Approximate values from a learned model for known or invented materials (not calculations)

According to ML-r2SCAN meta-GGA, the Br3 Cu1(112) surface (I4/mmm) has an oxygen adsorption energy calculated with the r²SCAN functional of 2.68 eV. According to an ML model of the study of adsorption in HSE06+D4 (starting from r2SCAN's structures), the C1 Fe1 Sc1(01-12) surface (P-3m1) has a CO adsorption energy (HSE06+D4) of -2.79 eV. According to an ML model of the study of adsorption in HSE06 (starting from r2SCAN's structures), the Br2 Ga1 N10 Sc11(21-31) surface (P63mc) has a DFT-HSE06 adsorption energy of atomic oxygen of -1.83 eV. At the ML model of the study of adsorption in HSE06+D4 (starting from r2SCAN's structures) level, the Cr1 Ni7 Re1 Si12 V5(10-1) surface (C2/m) shows a HSE06+D4 adsorption energy of chlorine of -1.68 eV. According to ML-r2SCAN meta-GGA, the (10-1) surface of C24H28O11S2 (C2) has a fluorine adsorption energy calculated with the r²SCAN functional of 0.57 eV. At the ML-r2SCAN meta-GGA level, the (10-10) surface of CaSnMo4 (P-6m2) shows a r2SCAN Ead(CH3) of -0.14 eV. At the ML-BEEF-vdW, on RPBE's structures level, the Ga1 Ge1 Sr1(10-14) surface (P63/mmc) shows an adsorption energy ΔE_H calculated with the BEEF-vdW functional of -0.21 eV. At the ML model of the study of adsorption in HSE06 (starting from r2SCAN's structures) level, the Al14 Co4 Fe5 Ti5(102) surface (P2/m) shows an adsorption energy E_ads of HCOO calculated with the HSE06 hybrid functional of -3.01 eV. According to ML-RPBE, the (01-12) surface of RbMg (R-3m) has a RPBE ΔE_ads(*H) of -0.15 eV. At the ML-RPBE level, the Ag1 Cr2 Y2(11-20) surface (R-3m) shows a RPBE-calculated adsorption energy E_ads for CO of -1.95 eV. At the ML-RPBE level, the Ba1 Pa2 Se5(001) surface (I4/mcm) shows a RPBE ΔE_ads(*N) of 0.42 eV. According to ML-RPBE, the F3 Ge1 Li3(001) surface (I4mm) has a RPBE ΔE_ads(*H) of 0.52 eV. At the ML-RPBE level, the Bi1 N1 Ni1 O1(112) surface (P4/nmm) shows a RPBE ΔE_ads(*H) of -0.64 eV. At the ML model of the study of adsorption in HSE06 (starting from r2SCAN's structures) level, the Au3 B3 Ni1(130) surface (Cmcm) shows a DFT-HSE06 adsorption energy of atomic hydrogen of -0.53 eV. According to an ML model of the study of adsorption in HSE06+D4 (starting from r2SCAN's structures), the P4 Si1 Sn1 Zn2(100) surface (I-4) has a HSE06+D4 adsorption energy of sulfur of -1.61 eV. At the ML-RPBE level, the Ga1 Se5 Y6(100) surface (C2/m) shows a RPBE ΔE_ads(*H) of 0.01 eV.